Estimated by a model fitted to DFT

[ML-HSE06] 3C-SiC in F-43m, N on Si's site next to S on C's site: E_bind for n-type limit, E_F = E_c (energy cost of separating the pair) = 2.32 eV
[ML-predicted HSE06] beta-Ga2O3, Hf_{Ga}–P_{Ga} center: E_bind for neutral defects (energy cost of separating the pair) = 0.36 eV
[surrogate HSE06] ordered Hf0.5Zr0.5O2 in Pc, no. 7, Al_{Zr}–Mn_{Hf} center, ordered alloy structure (remark: shallow levels aren't counted): triple acceptor level (2-/3-) above E_v = 3.03 eV
[ML-predicted HSE06] AlN, Ga_{Al}–W_{Al} center (remark: shallow levels aren't counted): double donor level (2+/+) below E_c = 3.1 eV
[ML-estimated HSE06] tetragonal SnO, Mg_{Sn}–Na_{i} center: E_bind for Mg_{Sn}[2-] + Na_{i}[+] -> (Mg_{Sn}-Na_{i})[-] (energy cost of separating the pair) = 0.67 eV
[estimated HSE06] Ge, vacancy-mediated Ru diffusion on the Ge sublattice, q = +1: migration barrier = 1.4 eV
[surrogate HSE06] rutile TiO2 in P42/mnm, Nb on Ti's site next to interstitial Na (remark: shallow levels aren't counted): double donor level (2+/+) above E_v = 3.15 eV
[ML-HSE06] 2H-MoS2 in P6_3/mmc, no. 194, Sr_{Mo}–H_{i} center: E_bind for p-type limit, E_F = E_v (energy cost of separating the pair) = 0.84 eV
[surrogate HSE06] β-Si3N4, Ga_{Si}–Zr_{Si} center: E_bind for n-type limit, E_F = E_c (energy cost of separating the pair) = -0.98 eV
[ML-estimated HSE06] m-HfO2, As_{O}–Li_{i} center: E_bind for As_{O}[5+] + Li_{i}[+] -> (As_{O}-Li_{i})[6+] (energy cost of separating the pair) = -0.66 eV
[surrogate HSE06] hafnon (HfSiO4), Al_{Si}–Be_{Si} center (remark: shallow levels aren't counted): acceptor ionization energy (0/-) = 1.16 eV
[surrogate HSE06] rhombohedral LaAlO3 in R-3c, interstitial Ni next to interstitial Ni (remark: shallow levels aren't counted): transition level (4+/3+) above E_v = 1.95 eV
[ML-estimated HSE06] ZnO, Si_{Zn}–Zr_{Zn} center: E_bind for n-type limit, E_F = E_c (energy cost of separating the pair) = -0.87 eV
[ML-estimated HSE06] Si, Ag_{Si}–Si_{i} center (remark: shallow levels aren't counted): acceptor ionization energy (0/-) = 1.04 eV
[ML-r²SCAN] zincblende BAs in F-43m, no. 216, vacancy-mediated Zr diffusion on the B sublattice, q = +2: migration barrier = 4 eV
[ML-HSE06] rutile SnO2 in P4_2/mnm, no. 136, N_{O}–H_{i} center (remark: shallow levels aren't counted): transition level (5+/+) above E_v = 0.45 eV
[ML-predicted HSE06] α-Al2O3 in R-3c, no. 167, Zn_{Al}–Al_{i} center: E_bind for Zn_{Al}[-] + Al_{i}[3+] -> (Zn_{Al}-Al_{i})[2+] (energy cost of separating the pair) = 2.19 eV
[ML-estimated HSE06] GaSb, N_{Sb}–Ga_{i} center: E_bind for N_{Sb}[0] + Ga_{i}[+] -> (N_{Sb}-Ga_{i})[+] (energy cost of separating the pair) = 0.94 eV
[ML-HSE06] InP, I_{P}–F_{i} center: E_bind for neutral defects (energy cost of separating the pair) = 1.72 eV
[ML-estimated HSE06] hexagonal La2O3 in P-3m1, no. 164, Be_{La}–Ge_{La} center: E_bind for E_F = E_v + E_g/2 (energy cost of separating the pair) = 0.6 eV
[surrogate HSE06] hexagonal BN, Co_{i}–O_{i} center (remark: shallow levels aren't counted): acceptor ionization energy (0/-) = 2.8 eV
[ML-predicted HSE06] AlAs, Mo_{i} diffusion, q = +4: migration barrier = 1.88 eV
[surrogate HSE06] ZrSiO4 in I4_1/amd, no. 141, Ca_{Si}–Na_{Zr} center (remark: shallow levels aren't counted): transition level (3-/4-) above E_v = 3.09 eV
[ML-predicted HSE06] α-quartz GeO2 in P3121, Ag on Ge's site next to interstitial Ni (remark: shallow levels aren't counted): double acceptor level (-/2-) below E_c = 1.8 eV